Machine-learning estimates, not calculations

ML-HSE06 run on β-Si3N4, Si_N substitutional defect as a nearest neighbour of the Mn_Si substitutional defect finished: equilibrium binding energy at the valence band's top = 2.47 eV
ML-HSE06 run on 4H-SiC, F at an interstitial site next to the Pt-on-Si substitution (remark: shallow levels aren't counted) finished: transition level above valence band (+1/0) = 0.92 eV
ML-predicted HSE06 run on monoclinic ZrO2, Cl_O-Hf_Zr complex finished: reaction energy gain for Cl_O(-1) + Hf_Zr(0) → Cl_O–Hf_Zr(-1) = 0.16 eV
surrogate HSE06 run on alpha-Al2O3 [R-3c], Cl at an O site paired with P on the Al site (remark: shallow levels aren't counted) finished: ε(-1/-3) referenced to the valence band edge = 6.89 eV
ML-HSE06 run on baddeleyite-type HfO2, complex of As on the O site and Sc at a Hf site finished: binding energy (positive if they attract) (between neutral defects) = 2.5 eV
estimated HSE06 run on zinc-blende BAs, Si on As's site next to interstitial F finished: binding energy (positive if they attract) (Si_As(-1) + F_i(-1) → Si_As–F_i(-2)) = -0.44 eV
ML-estimated HSE06 run on 2H-MoS2, Cl at a S site paired with interstitial Co finished: complex binding energy with E_F at the valence band's top = -0.41 eV
surrogate r2SCAN run on litharge-type SnO, +2 state of diffusing Ta interstitials finished: migration barrier = 1.23 eV
ML-estimated HSE06 run on β-Ga2O3 [C2/m], titanium substituting for gallium beside titanium at a gallium site finished: binding energy (positive if they attract) (Ti_Ga(+1) + Ti_Ga(+1) → Ti_Ga–Ti_Ga(+2)) = -0.31 eV
estimated HSE06 run on w-AlN, nearest-neighbor pair of a Se_N substitution and K at an Al site (remark: shallow levels aren't counted) finished: ε(+3/+2) above the valence band maximum = 0.14 eV
ML-predicted HSE06 run on cubic ZnTe, C_Te-Te_Zn complex finished: complex binding energy for total charge -2 = 0.43 eV
ML-predicted HSE06 run on zinc-blende ZnSe, F in place of one Se atom next to a Zn vacancy (remark: shallow levels aren't counted) finished: transition level for 0/-1 relative to the VBM = 0.37 eV
ML-estimated HSE06 run on InGaZnO4 [P2/m], Si_Zn-V_In complex, an ordered alloy (remark: shallow levels aren't counted) finished: (0/-1) level measured from the valence band maximum = 1.08 eV
ML-estimated r2SCAN run on HfSiO4 [I41/amd], interstitial Mo diffusion, zircon-type, charge +3 finished: long-range migration barrier = 0.91 eV
estimated HSE06 run on ZrSiO4 [I41/amd], complex of an empty O lattice site and Be substituting for Zr at nearest-neighbour separation (remark: shallow levels aren't counted) finished: transition level above valence band (0/-2) = 4.52 eV
surrogate HSE06 hybrid DFT run on diamond-cubic Ge, interstitial vanadium neighboring a substitutional Ag dopant finished: binding energy Eb ((Ag_Ge-vanadium_i)[-1] formed from Ag_Ge[-2] + vanadium_i[+1], > 0 is attractive) = 1.35 eV